Estimates for ideal, clean interfaces

1. cubic Al(110) grown on hexagonal SrAgP(0001): ML-estimated r2SCAN+rVV10 (remark: this method failed a lab check: work of separation) work of separation 1.5 J/m²
2. hexagonal ZrB2(10-11) grown on tetragonal MgF2(110): ML-estimated r2SCAN+rVV10 (remark: this method failed a lab check: work of separation) work of separation 0.7 J/m²
3. WSi2(001)/Ce(001) interface: ML-estimated r2SCAN+rVV10 (remark: this method has passed no lab check, and failed one on pairs that react) work of separation 3.5 J/m²
4. cubic LuPd(110) grown on orthorhombic Ag2SeO4(011): ML-estimated r2SCAN+rVV10 (remark: this method failed a lab check: work of separation) work of separation 3.3 J/m²
5. tetragonal Ta2B(001) grown on cubic HoHg(100): ML-estimated r2SCAN+rVV10 work of separation 3.5 J/m²
6. KCl(001)/CuAu(101) interface: ML-estimated r2SCAN+rVV10 (remark: this method failed a lab check: a work of adhesion's change between two substrates) work of separation 0.4 J/m²
7. GaPO4(01−12)/Ir(001) interface: ML-estimated r2SCAN+rVV10 (remark: this method failed a lab check: a work of adhesion's change between two substrates) work of separation 1.1 J/m²
8. trigonal Ta2C(10-10) grown on cubic NdCd(110): ML-estimated r2SCAN+rVV10 work of separation 3.2 J/m²